Estimated by a model fitted to DFT

4H-SiC in P63mc, Li_i defect next to N occupying one C site by ML-predicted HSE06 -> neutral binding energy 1.25 eV
fluorite CeO2, complex of Nb at a Ce site and an Y atom occupying a Ce site by ML-HSE06 (remark: shallow levels aren't counted) -> (-1/-2) level measured from the valence band maximum 3.48 eV
α-Al2O3, single Cl atom replacing O adjacent to the Cr interstitial by surrogate HSE06 (remark: shallow levels aren't counted) -> transition level for +1/0 relative to the VBM 6.79 eV
Ge in Fd-3m, Sb on Ge moving with a neighbouring V_Ge, q = +2, diamond-cubic by ML-estimated r2SCAN -> long-range migration barrier 1.17 eV
m-HfO2, F_O-La_Hf pair by ML-estimated HSE06 (remark: shallow levels aren't counted) -> transition level above valence band (+2/+1) 0.2 eV
zinc-blende GaAs, Ba_Ga substitution next to Sc substituting for Ga by surrogate HSE06 -> charge-neutral pair binding energy 0.09 eV
quartz-type GeO2, Be on Ge's site next to N on O's site by ML-predicted HSE06 (remark: shallow levels aren't counted) -> +3/+2 level, VBM-referenced 0.71 eV
cubic diamond (carbon), defect pair of a single vacancy and a vanadium interstitial defect by estimated HSE06 (remark: shallow levels aren't counted) -> transition level above valence band (0/-1) 3.42 eV
zinc-blende InP, As substituting for In with substitutional Zr on the In site as its nearest neighbour by surrogate HSE06 -> binding energy (positive if they attract) (As_In(0) + Zr_In(+1) → As_In–Zr_In(+1)) 0.24 eV
wurtzite GaN, Zr substituting for Ga and a single Ba atom replacing Ga side by side by ML-HSE06 -> neutral-state association energy 2.79 eV
c-BN, single C atom replacing B immediately neighbouring Y on the B sublattice by ML-predicted HSE06 -> energy lowering upon pairing, C_B(+1) + Y_B(0) → C_B–Y_B(+1) 0.5 eV
β-Ga2O3, Na on the Ga site next to an extra, interstitial C atom by estimated HSE06 (remark: shallow levels aren't counted) -> -1/-2 level relative to the VBM 4.11 eV
HfSiO4 in I41/amd, Mo_Hf substitutional defect and Fe on the Hf sublattice on neighbouring sites by ML-estimated HSE06 -> binding energy (positive if they attract) (Fe_Hf(-1) + Mo_Hf(+2) → Fe_Hf–Mo_Hf(+1)) 0.59 eV
α-quartz SiO2 in P3221, Na on the Si sublattice as a nearest neighbour of substitutional Hf on the Si site by ML-predicted HSE06 -> binding energy for Hf_Si(0) + Na_Si(-1) → Hf_Si–Na_Si(-1) 1.41 eV
silicon, nearest-neighbor pair of a Si interstitial and a Si interstitial by ML-estimated HSE06 (remark: shallow levels aren't counted) -> transition level for +1/0 relative to the VBM 0.37 eV
crystalline InGaZnO4, with Ga and Zn ordered in rows, one Sr atom in place of a host Zn atom paired with substitutional As on the Zn site at nearest-neighbour distance by surrogate HSE06 -> equilibrium binding energy at mid-gap 0.21 eV
fluorite CaF2, Sb occupying one Ca site with a vacant F site as its nearest neighbour by surrogate HSE06 (remark: shallow levels aren't counted) -> ε(-1/-2) − E_V 7.87 eV
hexagonal La2O3, complex of a Sc_La substitution and W at a La site by ML-HSE06 -> fixed-charge binding energy for Sc_La(0) + W_La(+2) → Sc_La–W_La(+2) 0.34 eV
wurtzite AlN in P63mc, 1NN complex of a single C atom replacing N with substitutional P on the Al site by estimated HSE06 (remark: shallow levels aren't counted) -> thermodynamic +2/+1 level above the valence band 0.11 eV
bulk 2H-WSe2, Mn_W substitution next to phosphorus in place of one selenium atom by estimated HSE06 -> binding energy in the neutral charge state 0.93 eV
ZnO in P63mc, Cu migration by the interstitial mechanism, wurtzite, charge +2 by ML-predicted HSE06 -> kinetic barrier to long-range diffusion 0.7 eV
sinoite (Si2N2O), Al on Si's site next to Be on Si's site by ML-estimated HSE06 -> fixed-charge binding energy for Al_Si(0) + Be_Si(0) → Al_Si–Be_Si(0) 0.97 eV
cubic Y2O3 in Ia-3, F interstitial beside B at an Y site by ML-estimated HSE06 -> binding energy of the pair in charge state 0 0.87 eV
ZrSiO4 in I41/amd, Be on Si's site next to Fe on Si's site by ML-predicted HSE06 (remark: shallow levels aren't counted) -> thermodynamic charge transition level (-1/-2) from the valence band 1.96 eV